Ni2Na (Fd-3m), (100) surface by ML-DFT (r2SCAN) => meta-GGA (r2SCAN) adsorption energy for *O -0.9 eV
CoYLa2Sr (P4/mmm), (110) surface by ML-RPBE => nitrogen adsorption energy calculated with the RPBE functional -2.0 eV
GaZr3 (Fm-3m), (111) surface by ML-RPBE => hydrogen adsorption energy calculated with the RPBE functional -0.9 eV
Ga3PtCa3Ge2 (P-62m), (11-20) surface by ML-RPBE => hydrogen adsorption energy calculated with the RPBE functional -0.3 eV
Bi4NiCr (P2/m), (011) surface by ML-RPBE => nitrogen adsorption energy calculated with the RPBE functional 0.9 eV
V2HfB2 (P4/mbm), (211) surface by ML-RPBE => RPBE E_ad(CO) -2.5 eV
Ta2Ge3 (Pnma), (100) surface by ML-DFT (r2SCAN) => meta-GGA (r2SCAN) adsorption energy for *O -1.0 eV
BaPd4P2 (P42/mnm), (101) surface by ML-RPBE => hydrogen adsorption energy calculated with the RPBE functional -0.3 eV
Ni5F3 (I4/mcm), (102) surface by an ML model of the study of adsorption in HSE06+D4 (starting from r2SCAN's structures) => HSE06-D4 E_ad of H -0.7 eV
AuMn6Ge (P4/mmm), (100) surface by an ML model of the study of adsorption in HSE06 (starting from r2SCAN's structures) => E_ads of H2O (HSE06) -0.5 eV
Pa2Al7Co2Si7Ni4 (P3m1), (01-11) surface by ML-RPBE => carbon adsorption energy calculated with the RPBE functional 2.3 eV
AlHf2P (P6_3/mmc), (10-10) surface by ML-DFT (r2SCAN) => meta-GGA (r2SCAN) adsorption energy for *F -2.4 eV
HgNaCs2F6 (Fm-3m), (331) surface by ML-DFT (r2SCAN) => HCOO adsorption energy (r2SCAN) -0.6 eV
Ho3AlIn (Pm-3m), (100) surface by ML-DFT (r2SCAN) => meta-GGA (r2SCAN) adsorption energy for *S -3.9 eV
OsScHo (Pnma), (301) surface by ML-RPBE => RPBE E_ad(OH) -2.0 eV
Al3In (Pm-3m), (111) surface by ML-DFT (r2SCAN) => meta-GGA (r2SCAN) adsorption energy for *F -1.4 eV